ML-r2SCAN gives Li4MgSi15N20 in P4/m a predicted band gap E_g of 3.1 eV.
ML-r2SCAN predicts that TiWAlC in P-3m1 has a shear modulus μ of 136 GPa.